Learned estimates of DFT results for known or invented materials (not calculations).

With ML-DFT (r2SCAN), we obtain for Ca5Rh6Si6 (Im-3m) a shear modulus of 64 GPa.
Calculations on Li vacancy diffusion in Li₃PSe₄ (lithium tetraselenophosphate) (#31) (ion charge: 1, path: the easiest) with ML-r2SCAN on a learned potential's paths yield a migration barrier of 0.39 eV.
With ML-r2SCAN+rVV10, we obtain for a Pnma YF₃(010)/P3₁21 AlPO₄(0001) junction (remark: this method failed a lab check) a work of separation of 1.39 J/m².
Calculations on interstitial S (Sᵢ) in Si₂O₃S (#4) with ML-DD-RSH-CAM (remark: further charges may be stable) yield a transition level above valence band (+1/0) of 2.25 eV.
Calculations on Cs₂LiRhBr₆ (cesium lithium rhodium bromide) (#164) with ML-r2SCAN+rVV10 yield a bulk modulus of 16.9 GPa.
Calculations on Rb₂Ba₃I₈ (rubidium barium iodide) (#12) with ML-DFT (r2SCAN) yield an electronic permittivity by r2SCAN of 2.83.
Calculations on Fm-3m MgS(100) on P4/nmm SrHBr(001) with ML-r2SCAN+rVV10 with HSE06 band edges yield a valence offset (film less substrate) of 1.06 eV.
Calculations on F-43m BP(110) on F-43m CdTe(100), fit 2 with ML-r2SCAN+rVV10 with HSE06 band edges yield a valence offset (film less substrate) of -0.04 eV.
Calculations on the β-(AlₓGa₁₋ₓ)₂O₃ (x = 0.25)/β-AlₓIn₁₋ₓGaO₃ (x = 0.75) interface, coherently strained to (010)-oriented β-Al₁.₅Ga₀.₅O₃ with an ML model of a dielectric-dependent hybrid with spin–orbit coupling (remark: this method failed a lab check) yield an electron barrier from the first layer into the second of -0.04 eV.
With ML-DFT (r2SCAN), we obtain for PdGeO₃ (#61) an electronic permittivity of 4.81.
With ML-r2SCAN+rVV10, we obtain for ordered AgTe₁.₅S₀.₅ (#9) a bulk modulus of 34.5 GPa.
Calculations on CaAs13 (P4mm) with ML-DFT (r2SCAN) yield a shear modulus of 14.8 GPa.